{"compound": "TaVRu2Sb2", "space_group": "Pm", "system": "(11-1) surface, from the bulk band edges", "method": "ML-DFT (r2SCAN)", "ionization energy [eV]": 4.5}
{"compound": "NaTiAsO4", "space_group": "Pnma", "system": "(100) surface, from the bulk band edges", "method": "ML-DFT (r2SCAN)", "ionization energy [eV]": 5.2}
{"compound": "ZrAt2", "space_group": "P63/mmc", "system": "(10-10) surface, from the bulk band edges", "method": "ML-hybrid DFT (HSE06)", "ionization energy [eV]": 4.2}
{"compound": "Cs2CuNbSi4", "space_group": "Fddd", "system": "(001) surface, from the bulk band edges", "method": "ML-r2SCAN+rVV10", "ionization energy [eV]": 1.9}
{"compound": "Gd2Ge2O7", "space_group": "C2/c", "system": "(11-1) surface, from the bulk band edges", "method": "ML-DFT (r2SCAN)", "ionization energy [eV]": 7.3}
{"compound": "ScLiS2", "space_group": "R-3m", "system": "(0001) surface, from the bulk band edges", "method": "ML-hybrid DFT (HSE06)", "ionization energy [eV]": 4.8}
{"compound": "Ca2SnO4", "space_group": "I4/mmm", "system": "(110) surface, from the bulk band edges", "method": "ML-hybrid DFT (HSE06)", "ionization energy [eV]": 7.0}
{"compound": "BiGaTeO6", "space_group": "P312", "system": "(11-20) surface, from the bulk band edges", "method": "ML-DFT (r2SCAN)", "ionization energy [eV]": 6.9}
{"compound": "LiBiMgF6", "space_group": "P-31c", "system": "(10-12) surface, from the bulk band edges", "method": "ML-DFT (r2SCAN)", "ionization energy [eV]": 8.0}
{"compound": "KInS2", "space_group": "R-3m", "system": "(01-12) surface, from the bulk band edges", "method": "ML-DFT (r2SCAN)", "ionization energy [eV]": 5.6}
{"compound": "Hg2As3Cl", "space_group": "C2/c", "system": "(110) surface, from the bulk band edges", "method": "ML-hybrid DFT (HSE06)", "ionization energy [eV]": 5.7}
{"compound": "PuZn3As3", "space_group": "R-3", "system": "(0001) surface, from the bulk band edges", "method": "ML-DFT (r2SCAN)", "ionization energy [eV]": 4.4}
{"compound": "KIn6As5Te2", "space_group": "P-4m2", "system": "(110) surface, from the bulk band edges", "method": "ML-r2SCAN+rVV10", "ionization energy [eV]": 4.7}
{"compound": "TiO(SO4)", "space_group": "P212121", "system": "(110) surface, from the bulk band edges", "method": "ML-DFT (r2SCAN)", "ionization energy [eV]": 9.4}
{"compound": "LaPaO4", "space_group": "Pbcm", "system": "(120) surface, from the bulk band edges", "method": "ML-hybrid DFT (HSE06)", "ionization energy [eV]": 6.8}
{"compound": "BaMn2Sb2", "space_group": "P-3m1", "system": "(20-21) surface, from the bulk band edges", "method": "ML-hybrid DFT (HSE06)", "ionization energy [eV]": 3.8}
{"compound": "CsK4CuSb2", "space_group": "R-3m", "system": "(0001) surface, from the bulk band edges", "method": "ML-r2SCAN+rVV10", "ionization energy [eV]": 1.9}
{"compound": "NiV2Cl6", "space_group": "R-3", "system": "(10-10) surface, from the bulk band edges", "method": "ML-r2SCAN+U+rVV10", "ionization energy [eV]": 6.3}
{"compound": "Sr2LaPaP4", "space_group": "P2/m", "system": "(001) surface, from the bulk band edges", "method": "ML-hybrid DFT (HSE06)", "ionization energy [eV]": 2.5}
{"compound": "NaLiCu3Se4O12", "space_group": "Cm", "system": "(20-1) surface, from the bulk band edges", "method": "ML-hybrid DFT (HSE06)", "ionization energy [eV]": 7.1}
{"compound": "YTa3O9", "space_group": "P21/m", "system": "(10-2) surface, from the bulk band edges", "method": "ML-hybrid DFT (HSE06)", "ionization energy [eV]": 8.6}
{"compound": "TaPO5", "space_group": "P212121", "system": "(012) surface, from the bulk band edges", "method": "ML-hybrid DFT (HSE06)", "ionization energy [eV]": 10.6}
{"compound": "TaOF3", "space_group": "P-1", "system": "(100) surface, from the bulk band edges", "method": "ML-hybrid DFT (HSE06)", "ionization energy [eV]": 10.9}
{"compound": "CrSbO4", "space_group": "P21212", "system": "(001) surface, from the bulk band edges", "method": "ML-hybrid DFT (HSE06)", "ionization energy [eV]": 7.7}